These calculated values have been blurred a little, so none is exact

Crystal & Case & Functional & Remark & Result \\
\hline
bixbyite Y2O3 & extra, interstitial oxygen atom & approximate HSE06 & - & +2/+1 level relative to the VBM 0.34 eV \\
4H-SiC & As on Si's site next to Cl on C's site & approximate HSE06 & - & +2/+1 thermodynamic level (from VBM) 2.38 eV \\
alpha-quartz SiO2 & Ga substituting for Si adjacent to C substituting for O & approximate HSE06 & C_O–Ga_Si(+1) has rearranged away from the named sites; C_O–Ga_Si can rearrange into a lower defect & E(+1/0) − E_VBM 4.03 eV \\
quartz-type GeO2 & Ge vacancy beside a Si_Ge substitution & approximate HSE06 & the host may rearrange around Si_Ge–v_Ge(-2); Si_Ge–v_Ge(-4) may not be converged; Si_Ge–v_Ge can rearrange into a lower defect & thermodynamic -2/-4 level above the valence band 4.45 eV \\
zinc-blende InP & O substituting for P with N on the P sublattice as its nearest neighbour & approximate HSE06 & - & (+1/0) level measured from the valence band maximum 1.14 eV \\
β-Si3N4 & Hf_Si substitution next to Hf substituting for Si & approximate HSE06 & - & transition level above valence band (0/-1) 4.19 eV \\
wurtzite AlN & Ge_Al-Ti_Al pair & approximate HSE06 & - & -1/-2 ionization level above the VBM 5.8 eV \\
2H-WSe2 & Re on W's site next to a vacancy of W & approximate HSE06 & - & thermodynamic 0/-1 level above the valence band 0.45 eV \\
Hf0.5Zr0.5O2 in hafnia's polar orthorhombic form, with Hf and Zr in alternate (001) planes & complex of a W atom occupying a Hf site and an extra, interstitial H atom & approximate HSE06 & - & +3/+2 thermodynamic level (from VBM) 2.65 eV \\
monoclinic ZrO2 & vacancy on the O sublattice next to Mg at a site normally held by Zr & approximate HSE06 & the host may rearrange around Mg_Zr–v_O(+2) & transition level above valence band (+2/0) 1.2 eV \\
α-Al2O3 & complex of the C-on-O substitution and substitutional Ga on the Al site at nearest-neighbour separation & approximate HSE06 & C_O–Ga_Al(+6) may not be converged; C_O–Ga_Al(+4) may not be converged & +6/+4 thermodynamic level (from VBM) 1.07 eV \\
silicon & complex of Zn on the Si site and an extra, interstitial F atom & approximate HSE06 & - & 0/-1 charge-state transition energy above the VBM -0.19 eV \\